Neural-network predictions for possibly hypothetical materials

Q: What does ML-r2SCAN+rVV10 give for NH4B3H8 in Cmcm?
A: The electron band mass is 1.02 m_e.

Q: What does ML-r²SCAN give for Rb2EuMg3AlH13 in C2/c?
A: The formation energy per atom is -0.35 eV per atom.